Estimates for ideal, clean interfaces

Formula; Functional; Remark; Work of separation [J/m²]
chromium(110) coating on Si-terminated lanthanum oxyorthosilicate (010); estimated r2SCAN+rVV10; this method failed a lab check: a work of adhesion's change between two substrates; 1.2
copper(001) coating on lithium metasilicate (100); estimated r2SCAN+rVV10; this method failed a lab check: a work of adhesion's change between two substrates; 0.5
film of Ta3B2(100) [P4/mbm] on Mo3B2(100) [P4/mbm]; estimated r2SCAN+rVV10; -; 7.6
film of Nb5Se4(100) [I4/m] on samarium oxysulfide (0001) [P-3m1]; estimated r2SCAN+rVV10; this method failed a lab check: work of separation; 0.6
P4/nmm ZrSiSe(001) on Fd-3m Fe3O4(100); estimated r2SCAN+rVV10; -; 0.7
Pnnm FeSe2(001) on P-3m1 CaMg2Sb2(10-11); estimated r2SCAN+rVV10; -; 0.7
film of osmium(0001) [P63/mmc] on ditungsten carbide (101) [Pbcn]; estimated r2SCAN+rVV10; -; 4.9
I-42m V3S(100) on Cmcm Nb2B3(010); estimated r2SCAN+rVV10; -; 4.6